props['EuW₂I₁₀']['ML-estimated fundamental gap'] = '1.27 electron volts'
The ML-estimated volume per atom associated with GaS₂ is 22 Å³.
RT ML-estimated band gap E_g of ErSCl: 4.24 eV
Here we consider Na2O8W2Zn, which has an ML-estimated thermal conductivity of 1.24 W/m·K.
We note that Zn₁.₂Fe₁.₈O₄ has an ML-estimated maximum zone-centre phonon frequency of 19 THz.
indium monofluoride (InF) (RT): ML-estimated C11 = 54 GPa
At 300 K, Cs3YbInCl9 has an ML-estimated heat of formation of -2.2 eV/atom.
We study manganese disilicide (MnSi₂), whose ML-estimated Poisson ratio is 0.23.